| formula | space group | functional | effective mass of a hole (m*h) [m_0] |
|---|---|---|---|
| AcI₂Br | No. 63 | ML-r2SCAN+rVV10 | 1.21 |
| Al2NpBr8 | I41/amd | ML-r2SCAN+U+rVV10 | 14.2 |